At the ML model of the study of adsorption in HSE06 (starting from r2SCAN's structures) level, the trigonal PrU2O6 (0001) surface in P-3m1 shows an adsorption energy of S by HSE06 of -0.09 eV.